Estimates, from a fitted model

Columns: ML-estimated volume per atom [Å³]; ML-estimated polycrystalline Young's modulus [GPa]; ML-estimated melting temperature [K]
Eu2PbO4 (europium lead oxide): 16.06 110 1862
Cs2LiTiF6 (cesium lithium titanium fluoride): 16.76 43.8 992
Cs5Cr21Se23 (cesium chromium selenide): 23.0 42.1 1381
K2GeTe2C4N4: 23.5 17.8 526
ErSb4HO12: 11.77 178 1514
MnAlNiB2: 9.39 261 1498
InSiP3: 20.0 95 1163
Pr2W3Si6 (praseodymium tungsten silicide): 17.55 210 1973